Neural-network predictions for materials that may not exist (not first-principles results)

ML-r2SCAN+U+rVV10 run on ScCrF5 (P-1), (001) surface, from the bulk band edges finished: ionization energy = 5.85 eV
ML-r2SCAN+U run on Ca₂Al₃O₈(1̄11) surface (P1̄, triclinic), from the bulk band edges finished: ionization energy = 6.00 eV